formula	symmetry	theory	C13 [GPa]
hexagonal K2Au3Te3	P-62m	ML-r²SCAN	17
hexagonal rubidium cobalt fluoride	P63/mmc	ML-r2SCAN+U+rVV10	38
monoclinic Mn2VTe6	C2/m	ML-r2SCAN+rVV10	24
YSc2Ni4Ag4	P63mc	ML-r²SCAN	81
tetragonal HfNi5Ga2	I4/mmm	ML-r²SCAN	162
rhombohedral La2Zr2Rh3	R-3m	ML-r²SCAN	69
monoclinic Cu3Se4	C2/m	ML-r²SCAN	44
monoclinic LiMnTaF6	P21/c	ML-r2SCAN+U	41
orthorhombic V6N5Ir	Immm	ML-r²SCAN	170
orthorhombic Hf2BiIrMg2Al3	Amm2	ML-r²SCAN	67
Tl3Y2BiS6	C2/m	ML-r2SCAN+rVV10	37
rhombohedral Ba4Y3Mg	R3	ML-r²SCAN	7
tetragonal La3Sc4V6Si10	P4/nmm	ML-r²SCAN	49
monoclinic Zn8Rh2Ir	C2/m	ML-r²SCAN	101
triclinic Cu3TeS	P-1	ML-r²SCAN	36
orthorhombic MgCd2Se3	Imm2	ML-r2SCAN+rVV10 and r2SCAN	47
Sr2ZrSe3	P21/m	ML-r2SCAN+rVV10	36
tetragonal BaCaAu2In	I-4m2	ML-r²SCAN	40
monoclinic MnV2Se4	C2/m	ML-r²SCAN	37
rhombohedral ScAlFe2O6	R3	ML-r2SCAN+U	133
tetragonal Nb2VPd2	I4/mmm	ML-r²SCAN	148
monoclinic Nb3Ni14IrRh3	P2/m	ML-r²SCAN	153
monoclinic Na2TlMnO4	P2/m	ML-r2SCAN+U	54
orthorhombic Cr2Co5Au	Amm2	ML-r²SCAN	78
rhombohedral BaSr3Ge4O12	R-3c	ML-r²SCAN	80
hexagonal PtCrY2	P63/mmc	ML-r2SCAN+U	52
monoclinic Y2AgSi2	C2/m	ML-r²SCAN	46
tetragonal Ca14La7Sc11BrN10	P4/mmm	ML-r2SCAN+rVV10	23
ScZrGe2	P2/c	ML-r²SCAN	63
hexagonal ScRuIn	P-62m	ML-r²SCAN	99
rhombohedral Ra4Rh3ZrO12	R-3m	ML-r²SCAN	82
MnFeSb2	P63/mmc	ML-r²SCAN	40